Estimates from a network trained on simulations for materials that may not exist (not first-principles results)

| Crystal | Space group | Functional | Surface energy σ [J/m^2] |
|---|---|---|---|
| (0001) Sc$_{20}$Ru$_{2}$C$_{2}$N$_{11}$ surface | R$\bar{3}$ | ML-DFT (r2SCAN) | 1.69 |
| (010) MnRh$_{3}$Al$_{2}$ surface | Cmmm | ML-DFT (r2SCAN) | 2.14 |
| (103) Ir$_{2}$CrGe surface | I4/mmm | ML-DFT (r2SCAN) | 1.92 |
| (001) Rb$_{16}$SrHg$_{7}$I$_{8}$Cl$_{24}$ surface | Cm | ML-DFT (r2SCAN) | 0.10 |